Q: What does ML-r²SCAN give for Hf2ScZn39Co2Ru3 (P4/mbm)?
A: The lowest plasmon is 13.8 eV.